Machine-learning estimates, not calculations

At the estimated HSE level, the complex formed by a missing Al atom and Al-site Ta (VAl–TaAl) in wurtzite aluminum nitride shows an E_bind for Ta_Al (q = +2) + v_Al (q = -3) → (Ta_Al-v_Al) (q = -1) (energy released on pairing) of 3.64 eV. According to ML-HSE, the complex formed by interstitial O and Zr-site Mg (O_i–Mg_Zr) in monoclinic zirconia has an E_bind for neutral pair from neutral constituents (energy released on pairing) of 1.25 eV. At the estimated HSE level, the complex formed by In-site Y and Ga-site P (YIn–PGa) in CuAu-I ordered In0.5Ga0.5As (ordered alloy) shows an E_bind for P_Ga (q = +1) + Y_In (q = 0) → (P_Ga-Y_In) (q = +1) (energy released on pairing) of 0.12 eV. According to ML-predicted HSE, the complex formed by the K interstitial and the Cu interstitial (K_i–Cu_i) in bixbyite indium oxide has an E_bind for neutral pair from neutral constituents (energy released on pairing) of -0.14 eV. At the ML-estimated HSE level, the complex formed by the Cu interstitial and O-site Se (Cu_i–Se_O) in rutile germanium dioxide [#136] shows an E_bind for Fermi energy at the conduction band edge (energy released on pairing) of 0.49 eV. At the ML-predicted HSE level, the complex formed by the Fe interstitial and the Co interstitial (Fe_i–Co_i) in rutile tin dioxide shows an E_bind for Co_i (q = +2) + Fe_i (q = +3) → (Co_i-Fe_i) (q = +5) (energy released on pairing) of -1.65 eV. At the ML-predicted HSE level, the complex formed by Al-site Fe and Al-site Be (FeAl–BeAl) in sapphire (alumina) shows an E_bind for Be_Al (q = +1) + Fe_Al (q = +2) → (Be_Al-Fe_Al) (q = +3) (energy released on pairing) of -0.28 eV. At the ML-estimated HSE level, the complex formed by the Ni interstitial and the F interstitial (Ni_i–F_i) in hexagonal gallium nitride shows an E_bind for Fermi energy at mid-gap (energy released on pairing) of 0.91 eV. At the ML-estimated HSE level, Ge on Zr's site next to Sc on Zr's site in HfZrO4 [Pc] (an ordered alloy) shows an E_bind for Ge_Zr (q = -2) + Sc_Zr (q = -1) → (Ge_Zr-Sc_Zr) (q = -3) (energy released on pairing) of -0.14 eV. According to surrogate HSE, Br on As's site next to F on As's site in zinc-blende GaAs [F-43m] has an E_bind for Fermi energy at mid-gap (energy released on pairing) of 0.56 eV. According to ML-estimated HSE, the complex formed by the Cu interstitial and Zn-site Zr (Cu_i–Zr_Zn) in cubic zinc sulfide has an E_bind for Zr_Zn (q = 0) + Cu_i (q = 0) → (Zr_Zn-Cu_i) (q = 0) (energy released on pairing) of 0.83 eV. At the estimated HSE level, Hf on Mo's site next to Te on S's site in 2H-MoS2 [P63/mmc] shows an E_bind for Hf_Mo (q = -1) + Te_S (q = 0) → (Hf_Mo-Te_S) (q = -1) (energy released on pairing) of 0.2 eV. According to ML-predicted HSE, the complex formed by the F interstitial and substitutional Al (F_i–Al_C) in cubic carbon [#227] has an E_bind for Al_C (q = +1) + F_i (q = -1) → (Al_C-F_i) (q = 0) (energy released on pairing) of 2.94 eV. At the estimated HSE level, the complex formed by O-site S and O-site As (SO–AsO) in β-gallium oxide [#12] shows an E_bind for As_O (q = +3) + S_O (q = 0) → (As_O-S_O) (q = +3) (energy released on pairing) of 0.71 eV. According to ML-estimated HSE, Cd on Si's site next to a vacancy of Si in alpha-quartz SiO2 [P3221] has an E_bind for neutral pair from neutral constituents (energy released on pairing) of 3.35 eV. According to ML-HSE, Hf on Si's site next to O on C's site in 4H-SiC [P63mc] has an E_bind for Hf_Si (q = 0) + O_C (q = 0) → (Hf_Si-O_C) (q = 0) (energy released on pairing) of 1.41 eV. According to surrogate HSE, interstitial Fe next to interstitial H in diamond cubic Si [Fd-3m] has an E_bind for neutral pair from neutral constituents (energy released on pairing) of 1.61 eV. At the estimated HSE level, the complex formed by a missing O atom and O-site Te (VO–TeO) in cubic cuprous oxide [#224] shows an E_bind for Fermi energy at the conduction band edge (energy released on pairing) of 0.39 eV. According to surrogate HSE, the complex formed by the Na interstitial and In-site Cu (Na_i–Cu_In) in zinc blende indium phosphide [#216] has an E_bind for Fermi energy at mid-gap (energy released on pairing) of 0.9 eV. According to ML-predicted HSE, Li on Hf's site next to W on Hf's site in monoclinic HfO2 [P21/c] has an E_bind for Li_Hf (q = -3) + W_Hf (q = +2) → (Li_Hf-W_Hf) (q = -1) (energy released on pairing) of 1.81 eV. At the ML-predicted HSE level, the complex formed by La-site Ge and La-site Be (GeLa–BeLa) in hexagonal lanthanum oxide [#164] shows an E_bind for neutral pair from neutral constituents (energy released on pairing) of 3.51 eV. At the ML-predicted HSE level, the complex formed by a missing O atom and Mg-site Y (VO–YMg) in periclase (magnesium oxide) shows an E_bind for Y_Mg (q = 0) + v_O (q = 0) → (Y_Mg-v_O) (q = 0) (energy released on pairing) of 0.91 eV. At the estimated HSE level, the complex formed by the Fe interstitial and Si-site Al (Fe_i–Al_Si) in beta-silicon nitride shows an E_bind for Al_Si (q = -1) + Fe_i (q = +1) → (Al_Si-Fe_i) (q = 0) (energy released on pairing) of 0.86 eV. At the ML-predicted HSE level, the complex formed by Si-site Lu and Ge-site B (LuSi–BGe) in zinc blende Si0.5Ge0.5 (ordered alloy) shows an E_bind for B_Ge (q = -1) + Lu_Si (q = +1) → (B_Ge-Lu_Si) (q = 0) (energy released on pairing) of 0.82 eV.